Every entry in this file is a machine-learned estimate of what the listed functional would return, not a calculated or measured result. Some random noise has been added.

Method: ML-estimated r2SCAN+rVV10; property: work of separation (relaxed separated slabs minus the joined interface, per unit area, with the impurity on its preferred side); structure: HfO2(001) (baddeleyite structure) covered first with F at 1/3 monolayer coverage and then with Sn(100) (remark: this method failed a lab check: a work of adhesion's change between two substrates); value: 1.8 J/m².
Note that the ML-estimated r2SCAN relaxed separation work for Pt3Sn(111) in contact with V-ended aluminium diboride-type VB2(0001) across an interface containing 5.0 atoms/nm² of C (remark: not checked against measurements) is about 3.1 J/m2.
Within the ML-estimated r2SCAN+rVV10 approximation, the film-substrate work of separation (including relaxation, with the impurity remaining on the surface where it is more stable) for TiN(001) deposited over an amount of Al equivalent to 0.29 ML on zinc blende-type SiC(110) (remark: this method failed its lab check) takes the value 1.9 J/m2.
Note that the ML-estimated r2SCAN+rVV10 relaxed adhesion energy (work per area to split the interface, minimized over which surface keeps the impurity) for the Al3Sc(111)/rock salt-type ZrC(001) boundary decorated with Mn at an areal density of 6.8 nm^-2 (remark: this method has passed no lab check, and failed one on pairs that react) is 3.3 J/m².
ML-estimated r2SCAN puts the relaxed separation energy per unit area for Os(0001) on Co2Si-type Ni2Si(210) with 6.4e14 O atoms per square centimetre between them (remark: not checked against measurements) at 2.2 J/m2.
With exchange and correlation described by ML-estimated r2SCAN+rVV10, the relaxed work of separation (impurity left on the energetically preferred surface) for the Rh(111)/Li3PO4(110) (lithiophosphate structure) stack with a sheet density of 6.5e14 O atoms per cm² between the layers (remark: this method failed a lab check: a work of adhesion's change between two substrates) is 0.6 J/m2.
[ML-estimated r2SCAN+rVV10] The work of separation (relaxed separated slabs minus the joined interface, per unit area, with the impurity on its preferred side) for a film of Ag(001) on Ti-ended Ti5Si3(0001) (Mn5Si3 structure) with H at a coverage of 1/2 ML at the interface (remark: this method has passed no lab check, and failed one on pairs that react) is 1.78 J/m2.
The ML-estimated r2SCAN+rVV10 data give the work of adhesion (energy per area to part the interface into relaxed surfaces, leaving the impurity where the energy is lower) for the Tl(0001)/antifluorite-type Na2O(111) boundary decorated with Mg at a dose of 5.5e14 cm^-2 (remark: this method failed a lab check: a work of adhesion's change between two substrates) as 1.0 J/m².
ML-estimated r2SCAN work of separation after relaxation for Ni(001) on B-type pentoxide-type Nb2O5(110) with B at 12.2 atoms per nm² where the two meet (remark: not checked against measurements): about 1.93 J/m².
[ML-estimated r2SCAN+rVV10] The interfacial work of separation for Ir(001) on Na2O(111) (antifluorite structure) with 1/2 ML of F between them (remark: this method failed a lab check: a work of adhesion's change between two substrates) is 1.3 J/m2.
The ML-estimated r2SCAN+rVV10 functional places the relaxed separation work for CuPd(110) on In2O3(110) (bixbyite structure) with B at a dose of 4.1e14 cm^-2 where the two meet (remark: this method failed a lab check: a work of adhesion's change between two substrates) at about 2.5 J/m².
ML-estimated r2SCAN | the Ta(110)/ZrO2(001) (tetragonal zirconia structure) boundary decorated with 7.7 atoms/nm² of O (remark: not checked against measurements) | impurity-modified work of separation | about 1.2 J/m²
For Ba(110) bonded to B-ended VB2(0001) (aluminium diboride structure) with H at a dose of 1.0e15 cm^-2 in between (remark: this method has passed no lab check, and failed one on pairs that react), we find the ML-estimated r2SCAN+rVV10 relaxed separation work to be 1.8 J/m2.
[ML-estimated r2SCAN+rVV10] The impurity-modified work of separation for the Au(111)/Sr-ended cubic perovskite-type SrVO3(001) junction incorporating 3.4 N atoms per square nanometre (remark: this method has passed no lab check, and failed one on pairs that react) is about 1.54 J/m2.
Checked the ML-estimated r2SCAN+rVV10 work of separation for the W(110)/RhSi(001) (FeSi structure) junction incorporating 0.50 ML of C (remark: this method has passed no lab check, and failed one on pairs that react) and got about 2.9 J/m2.
Evaluating the work of separation for In(101) on rhombohedral MoB2-type MoB2(10-14) with 1.30 ML of N trapped beneath the film (remark: not checked against measurements) with ML-estimated r2SCAN gives about 1.0 J/m².
For Ni2B(101) (CuAl2 structure) coated with CuZn(110), with 9.4 S atoms per square nanometre at the boundary (remark: this method has passed no lab check, and failed one on pairs that react), we find the ML-estimated r2SCAN+rVV10 work of separation to be 1.3 J/m².
For lithium niobate-type LiTaO3(11-20) covered first with 1.1e15 atoms/cm² of C and then with Ni(111) (remark: this method failed a lab check: a work of adhesion's change between two substrates), the ML-estimated r2SCAN+rVV10 relaxed work of adhesion is 0.84 J/m².
